# Properties predicted by machine learning

With ML-r²SCAN, we obtain for a (011) slab of zinc silicide (Zn2Si) (space group Pnma, orthorhombic) a surface energy of 0.60 J/m².
Calculations on the (101) SiInGa2 surface (space group I-42d, tetragonal) with ML-r2SCAN+rVV10 yield a surface energy of 0.82 J/m².
With ML-r²SCAN, we obtain for the (111) surface of TmPd6As (space group P4/mmm) a surface energy of 1.44 J/m².
With ML-r²SCAN, we obtain for the (31-2) surface of Fe3Co7 (space group C2/m) a surface energy of 2.59 J/m².
Calculations on a (021) slab of potassium thorium telluride (K2Th2Te5) (space group Cmc21, orthorhombic) with ML-r²SCAN yield a surface energy of 0.29 J/m².
Calculations on a (140) slab of zinc gallium telluride (Zn5Ga2Te8) (space group C2, monoclinic) with ML-r2SCAN+rVV10 yield a surface energy of 0.48 J/m².
With ML-r²SCAN, we obtain for a (001) slab of palladium silver silicide (Pd6Ag3Si) (space group P21/m, monoclinic) a surface energy of 1.30 J/m².
Calculations on the (210) ordered Ga0.75Al0.25N surface (space group Pmn21, orthorhombic) with ML-r²SCAN yield a surface energy of 2.03 J/m².
Calculations on the (210) intermetallic BaCaNiPt surface (space group P4332, cubic) with ML-r²SCAN yield a surface energy of 0.64 J/m².
With ML-r2SCAN+rVV10, we obtain for the (102) NaInGeSe4 surface (space group P21/c, monoclinic) a surface energy of 0.35 J/m².
Calculations on the (210) CuHgBeScTe4 surface (space group I-4, tetragonal) with ML-r²SCAN yield a surface energy of 0.31 J/m².
Calculations on the (10-1) MgV2O2(PO4)2 surface (space group C2/c, monoclinic) with ML-r2SCAN+U+rVV10 yield a surface energy of 1.10 J/m².
Calculations on the (010) surface of ZnAuGaSe3 (space group Cm) with ML-r2SCAN+rVV10 yield a surface energy of 0.39 J/m².
Calculations on the (114) intermetallic LaMnMgHf2 surface (space group I-4m2, tetragonal) with ML-r²SCAN yield a surface energy of 1.29 J/m².
With ML-r²SCAN, we obtain for the (01-16) intermetallic Y2CuIn3 surface (space group P3m1, trigonal) a surface energy of 1.13 J/m².
Calculations on the (0001) SiCu surface (space group R-3m, rhombohedral) with ML-r²SCAN yield a surface energy of 0.96 J/m².